The ML-estimated heat conductivity of MnSbSe3 is 0.216 W/(m K) (room temperature).
The ML-estimated heat conductivity of Ba0.71Eu0.29ZrO3 is 1.13 W/(m K) (room temperature).
The ML-estimated heat conductivity of CeYb4Si12 is 14.2 W/(m K) (room temperature).
The ML-estimated heat conductivity of EuSi2I2Br8 is 1.02 W/(m K) (room temperature).
The ML-estimated heat conductivity of RbNaTe (P4/nmm) is 0.77 W/(m K) (room temperature).
The ML-estimated heat conductivity of MnPSe2.5Te0.5 is 9.9 W/(m K) (room temperature).
The ML-estimated heat conductivity of WGa2 (P63/mmc) is 3.20 W/(m K) (room temperature).
The ML-estimated heat conductivity of Na2TbDyF8 is 2.96 W/(m K) (room temperature).
The ML-estimated heat conductivity of Ho9Cu2P4 is 3.89 W/(m K) (room temperature).
The ML-estimated heat conductivity of K3NiI3O10 is 0.73 W/(m K) (room temperature).
The ML-estimated heat conductivity of AgSb2Te6Pb2Au is 0.392 W/(m K) (room temperature).
The ML-estimated heat conductivity of KZnBi is 0.60 W/(m K) (room temperature).
The ML-estimated heat conductivity of Sc0.94Y0.06As is 8.6 W/(m K) (room temperature).
The ML-estimated heat conductivity of Hf4SiTe4 is 9.1 W/(m K) (room temperature).